ML-HSE06 + spin-orbit coupling predicts that In0.1875Al0.6875Ga0.125N/Mg0.125Cd0.0625Zn0.8125O on CdO(0001) (remark: this method failed a lab check) has a band offset VBM(In<sub>0.1875</sub>Al<sub>0.6875</sub>Ga<sub>0.125</sub>N) − VBM(Mg<sub>0.125</sub>Cd<sub>0.0625</sub>Zn<sub>0.8125</sub>O) of -0.1 eV.
ML-r2SCAN+rVV10 gives a-Ga<sub>15</sub>Ge<sub>32</sub>Te<sub>34</sub>S<sub>19</sub> (remark: a learned potential made the glass) a formation energy of -0.2 eV atom⁻¹.
ML-r2SCAN+rVV10 gives K4Au2SbAs (Amm2) an electron effective mass m* of 0.4 mₑ.
ML-r2SCAN+rVV10 predicts that amorphous 58SiO<sub>2</sub>·42SrO (remark: a learned potential made the glass) has a formation energy of -3.2 eV atom⁻¹.
ML-HSE06 gives BaCu<sub>2</sub>ZnS<sub>4</sub> (I-42m, No. 121) an estimated band gap of 0.0 eV.
ML-vdW-DF-cx predicts that the (10-11) surface of Zr4C3S (P63/mmc) has an E<sub>vac</sub> − E<sub>F</sub> of 3.6 eV.
ML-r2SCAN+rVV10 predicts that Tl<sub>2</sub>SiTe<sub>4</sub> (P2<sub>1</sub>/c, No. 14) has an estimated band gap of 1.1 eV.
ML-r²SCAN predicts that a neutral silicon vacancy in eulytine (bismuth orthosilicate) (Si-rich) has an E<sub>f</sub> of 12.8 eV.
ML-r2SCAN with HSE06 band edges predicts that TiPt<sub>8</sub>/CdS(10-10) (remark: this method failed a lab check) has a Schottky barrier Φ<sub>n</sub> of 0.3 eV.
ML-r²SCAN predicts that Sc<sub>4</sub>Ge<sub>3</sub>S<sub>12</sub> (F222, No. 22) has a B<sub>0</sub> of 49 GPa.
ML-HSE06 gives Sr<sub>2</sub>ZnMoO<sub>6</sub> (I4/m, No. 87) an optical permittivity ε<sub>opt</sub> of 4.5.
ML-r2SCAN+rVV10 predicts that a (112)-oriented TiNiRhIn surface (I-4m2, No. 119) has an E<sub>vac</sub> − E<sub>F</sub> of 4.5 eV.
an ML model of the study of adsorption in HSE06 (starting from r2SCAN's structures) gives the (001) surface of Nb8AlGe7As8 (Cm) a hydrogen adsorption energy calculated with the HSE06 hybrid functional of -0.1 eV.
ML-r2SCAN+rVV10 predicts that P4/mmm TiAlN2(001) [rock salt (100)] on R-3 ScCl3(0001) (remark: this method failed a lab check) has a work per unit area to separate the interface into two free surfaces of 0.8 J/m2.
an ML model of a dielectric-dependent hybrid + spin-orbit coupling predicts that the interface of CaZr<sub>0.25</sub>Ti<sub>0.75</sub>O<sub>3</sub> with SrSnO<sub>3</sub> on a (001) SrTiO<sub>3</sub> substrate (remark: this method failed a lab check) has a band offset VBM(CaZr<sub>0.25</sub>Ti<sub>0.75</sub>O<sub>3</sub>) − VBM(SrSnO<sub>3</sub>) of 0.7 eV.
ML-r2SCAN+rVV10 with HSE06 band edges predicts that the Ru(0001)/NaTaO<sub>3</sub>(010) interface has a Schottky barrier Φ<sub>n</sub> of 0.5 eV.